## HgS [Fm-3m], (210) surface, from the bulk band edges
ML-HSE results
electron affinity: 5.28 eV

## O22Si4Sr4Zr5 (20-1) [C2/m], from the bulk band edges
ML-r²SCAN results
electron affinity: 2.47 eV

## potassium triborate (011) [P212121], from the bulk band edges
ML-HSE results
electron affinity: 0.39 eV

## Ag2PRbS4 (101) [I-42m], from the bulk band edges
ML-r²SCAN+rVV10 results
electron affinity: 2.65 eV

## beta-strontium monouranate (102), from the bulk band edges
ML-HSE results
electron affinity: 3.39 eV

## GdO8TlW2 (301) [I-4], from the bulk band edges
ML-r²SCAN results
electron affinity: 3.58 eV

## Ca2Ge3TeO10 [P-1], (01-1) surface, from the bulk band edges
ML-HSE results
electron affinity: 2.96 eV

## O5S2Zn (11-1) [C2/c], from the bulk band edges
ML-r²SCAN results
electron affinity: 3.24 eV

## Bi2H2K6O19Te4 (010) [Pma2], from the bulk band edges
ML-HSE results
electron affinity: 2.44 eV

## NiO2Sr (120) [P212121], from the bulk band edges
ML-HSE results
electron affinity: 1.32 eV

## Ag4Ge2MnS7 (010) [Cc], from the bulk band edges
ML-r²SCAN results
electron affinity: 4.52 eV

## nickel metasilicate (10-11) [R-3], from the bulk band edges
ML-HSE results
electron affinity: 2.52 eV

## O9SmTa3 (001) [Pnma], from the bulk band edges
ML-HSE results
remark: 4f levels left out
electron affinity: 2.91 eV

## Cl13KMo6 (100) [P-1], from the bulk band edges
ML-HSE results
electron affinity: 3.31 eV

## BNO2Zn2 (310) [Cmc21], from the bulk band edges
ML-r²SCAN results
electron affinity: 3.49 eV

## LaO16Rh2S4 (11-1) [C2/m], from the bulk band edges
ML-r²SCAN results
electron affinity: 6.02 eV

## Mg3HgO4 [Pmn21], (110) surface, from the bulk band edges
ML-r²SCAN results
electron affinity: 4.07 eV

## Bi2F12Zn (011) [P-1], from the bulk band edges
ML-r²SCAN+rVV10 results
electron affinity: 8.07 eV

## Hg2CdS3 [Cmc21], (100) surface, from the bulk band edges
ML-r²SCAN+rVV10 results
electron affinity: 5.40 eV

## Cl4K2Mg (100) [Pbam], from the bulk band edges
ML-r²SCAN results
electron affinity: 1.51 eV

## YAM (yttrium aluminum monoclinic), (010)-oriented surface, from the bulk band edges
ML-HSE results
electron affinity: 0.77 eV

## C6N9Pr (010) [Cmcm], from the bulk band edges
ML-r²SCAN results
remark: 4f levels left out
electron affinity: 3.07 eV

## GeV4O12 [C2], (11-1) surface, from the bulk band edges
ML-HSE results
electron affinity: 6.08 eV

## F4MnSn (1-10) [P-1], from the bulk band edges
ML-r²SCAN results
electron affinity: 2.63 eV

## AgBaHoTe3 (110) [Cmcm], from the bulk band edges
ML-HSE results
remark: 4f levels left out
electron affinity: 3.33 eV

## Mg2RuH6 [Fm-3m], (111) surface, from the bulk band edges
ML-HSE results
electron affinity: 1.77 eV

## KS2O3 [Cc], (201) surface, from the bulk band edges
ML-r²SCAN results
electron affinity: 2.21 eV

## AgLaO8S2 (010) [P-1], from the bulk band edges
ML-r²SCAN results
electron affinity: 2.82 eV

## C2H10ZnCl4N2 [P21/c], (010) surface, from the bulk band edges
ML-r²SCAN+rVV10 results
electron affinity: 2.56 eV

## As2O11RaTa2 (11-20) [R-3m], from the bulk band edges
ML-r²SCAN results
electron affinity: 4.40 eV

## As2GaK2Li (010) [Cmce], from the bulk band edges
ML-HSE results
electron affinity: 0.44 eV

## AlF5Zn (105) [Immm], from the bulk band edges
ML-r²SCAN results
electron affinity: 3.49 eV